# Learned estimates of DFT results for known or invented materials (not first-principles results)

crystal & symmetry & system & functional & surface energy [J/m2] \\
\hline
Fe2Pt3Cu2 & Cmmm & (010) surface plane & ML-r2SCAN & 1.80 \\
MgPt3 & P63/mmc & (10-10) surface plane & ML-r2SCAN & 1.59 \\